Estimates, from a fitted model

For each compound: ML-estimated lattice constant a [angstroms]; ML-estimated characteristic Debye temperature [K]
NaSr2HoTi4O12 (I4/mcm): 5.901 552
CuPt1.45Rh0.55Se4 (Fd-3m): 10.85 212
Zn1.02Cu1.91Si0.41Ag0.15Ge0.57Se4 (I-4): 5.736 260
TmMnSn (P-62m): 6.76 248
CrFeCoS4 (Fd-3m): 9.05 383
RbSrBe2B2O6F (P63/m): 5.460 470
Sc0.92Nb0.08Fe2 (P63/mmc): 5.719 419
CaNi1.97P0.2As1.8 (I4/mmm): 4.106 329
Nd3Zn (Pm-3m): 4.356 170
Sr0.119Ba0.589Cd0.292Cl0.04F1.96 (Fm-3m): 6.53 286
K3In6ClO10 (R3m): 9.28 331
Dy2PdAs2 (P63/mmc): 4.307 270
Sr1.2Ba6.8Cu5.06Si7.46Au32.76Sn0.6 (Pm-3n): 7.58 179
SrZn12 (I4/mmm): 9.96 341
CaHg13 (Fm-3c): 9.95 101
Ba6FeHg2 (P-62m): 9.20 110